Estimates for ideal, clean interfaces

Within estimated r2SCAN+rVV10, a CsCl(110)/MgAl2O4(110) stack is found to have a W_sep of 0.6 J m⁻².
a Cr3Si(100)/TiSe2(0001) stack was studied in estimated r2SCAN+rVV10, where its W_sep equals 1.85 J m⁻².